Be₁₀In₄Si₂Mo₅ [Imm2, no. 44] by ML-r²SCAN, from the Fermi surface => directionally averaged Drude plasma energy 2.83 eV